Properties predicted by machine learning (not first-principles results)

ML-r2SCAN+rVV10 predicts that non-crystalline Ag0.29Se0.71 (remark: a learned potential made the glass) has a volumetric mass density of 5.92 g cm⁻³.
ML-r2SCAN+rVV10 with HSE06 band edges gives a Te-on-Zn antisite defect (Te_Zn) in defect chalcopyrite zinc indium telluride (in the growth regime where the defect forms most readily) (remark: further charges may be stable) a formation energy ΔEf with the Fermi level at the center of the bandgap of 1.33 eV.
ML-DFT-r2SCAN predicts that Gd1 In1 O28 Ru1 Sc15 (space group P-1) has a hole effective mass mp* of 10.4 m_0.
ML-DFT-r2SCAN predicts that Hf1 La2 O4 (space group Pnma) has an εs of 25.5.